Estimates for ideal, clean interfaces

{"compound": "P63/mmc Nb2AlC(10-10) on P42/mnm SnO2(100)", "method": "ML-predicted r2SCAN+rVV10", "remark": "this method failed a lab check: work of separation", "interface separation energy [J/m2]": 2.24}
{"compound": "MoP(10-10) (P-6m2)/Ni3Sn4(20-1) (C2/m)", "method": "ML-predicted r2SCAN+rVV10", "interface separation energy [J/m2]": 2.03}